Machine-learning estimates for real and hypothetical materials

crystal & method & remark & static relative permittivity \\
\hline
amorphous Si$_{14.6}$Al$_{13.5}$Y$_{5.9}$Hf$_{2.6}$O$_{63.4}$ & ML-DFT (r2SCAN) & a learned potential made the glass & 8.3 \\
amorphous B77Ta12Si11 oxide & ML-DFT (r2SCAN) & a learned potential made the glass & 4.88 \\
amorphous IGZO (In:Ga:Zn = 51:32:17) & ML-DFT (r2SCAN) & a learned potential made the glass & 14.4 \\
amorphous Zr97Mg3 oxynitride with 16% N & ML-DFT (r2SCAN) & a learned potential made the glass & 26.0 \\
amorphous Ta$_{17.7}$Zn$_9$Al$_8$O$_{65.3}$ & ML-DFT (r2SCAN) & a learned potential made the glass & 14.9 \\
amorphous Si$_{17.7}$Zr$_{15.7}$O$_{66.7}$ & ML-DFT (r2SCAN) & a learned potential made the glass & 9.9 \\
amorphous Si20Ge9Te42Se29 & ML-DFT (r2SCAN) & a learned potential made the glass & 11.0 \\
amorphous Al$_{26.8}$In$_{11.2}$Ga$_2$O$_{60}$ & ML-DFT (r2SCAN) & a learned potential made the glass & 10.7 \\
amorphous Zn71Sn21Si8 oxide & ML-DFT (r2SCAN) & a learned potential made the glass & 12.9 \\
amorphous Bi$_{30.6}$Ga$_{6.7}$Ta$_2$O$_{60.8}$ & ML-DFT (r2SCAN) & a learned potential made the glass & 24.4 \\
amorphous Si$_{25.6}$Ba$_{12.6}$Mg$_{5.2}$O$_{32.3}$N$_{24.4}$ & ML-DFT (r2SCAN) & a learned potential made the glass & 10.7 \\
amorphous Si$_{0.639}$N$_{0.361}$:H (39 at.% H, 1.985 g/cm3) & ML-DFT (r2SCAN) & a learned potential made the glass & 6.91 \\
amorphous Al$_{21.4}$Si$_{9.6}$Hf$_{5.9}$O$_{63.1}$ & ML-DFT (r2SCAN) & a learned potential made the glass & 8.5 \\
amorphous germanium-antimony-tellurium-selenium (53 at.% Ge, 9 at.% Sb, 9 at.% Te and 29 at.% Se) & ML-DFT (r2SCAN) & a learned potential made the glass & 25.3 \\
amorphous (B$_{0.77}$La$_{0.23}$)$_2$O$_3$ & ML-DFT (r2SCAN) & a learned potential made the glass & 8.7 \\
amorphous Y$_{29.2}$Zn$_{8.8}$Al$_{3.8}$O$_{58.2}$ & ML-DFT (r2SCAN) & a learned potential made the glass & 17.1 \\
amorphous indium-germanium-selenium (16 at.% In, 8 at.% Ge and 76 at.% Se) & ML-DFT (r2SCAN) & a learned potential made the glass & 13.3 \\
amorphous Zn87Ta13 oxide & ML-DFT (r2SCAN) & a learned potential made the glass & 14.7 \\
amorphous Sr44Si41Al15 oxynitride with 48% N & ML-DFT (r2SCAN) & a learned potential made the glass & 11.3 \\
amorphous Al77Co23 oxynitride with 40% N & ML-DFT (r2SCAN) & a learned potential made the glass & 10.7 \\
amorphous Zn$_{34.2}$Ge$_{5.9}$Al$_{5.5}$O$_{54.3}$ & ML-DFT (r2SCAN) & a learned potential made the glass & 11.3 \\
amorphous gallium-sulfur (45 at.% Ga and 55 at.% S) & ML-DFT (r2SCAN) & a learned potential made the glass & 11.1 \\
amorphous Si$_{27.5}$B$_6$Li$_{1.8}$O$_{64.8}$ & ML-DFT (r2SCAN) & a learned potential made the glass & 3.92 \\
amorphous B37Fe33Si30 oxide & ML-DFT (r2SCAN) & a learned potential made the glass & 5.69 \\
amorphous La$_{24.9}$Hf$_{9.7}$Pb$_{4.3}$O$_{61.1}$ & ML-DFT (r2SCAN) & a learned potential made the glass & 24.6 \\
amorphous Co64B26P10 oxide & ML-DFT (r2SCAN) & a learned potential made the glass & 9.1 \\
amorphous La$_{35.2}$Hf$_{4.6}$Zr$_{1.7}$O$_{45.1}$N$_{13.5}$ & ML-DFT (r2SCAN) & a learned potential made the glass & 27.0 \\
amorphous Zr$_{13.2}$Si$_{12.1}$La$_{7.9}$Ge$_{4.5}$O$_{43.6}$N$_{18.7}$ & ML-DFT (r2SCAN) & a learned potential made the glass & 17.4 \\
amorphous Si$_{28.1}$Y$_7$Ca$_{3.9}$O$_{41.4}$N$_{19.5}$ & ML-DFT (r2SCAN) & a learned potential made the glass & 9.1 \\
amorphous La31Te41S28 & ML-DFT (r2SCAN) & a learned potential made the glass & 25.6 \\
amorphous Al$_{21}$Ge$_{7.9}$Hf$_{4.9}$In$_{3.7}$O$_{62.5}$ & ML-DFT (r2SCAN) & a learned potential made the glass & 10.6 \\
amorphous Ca53B47 oxide & ML-DFT (r2SCAN) & a learned potential made the glass & 9.6 \\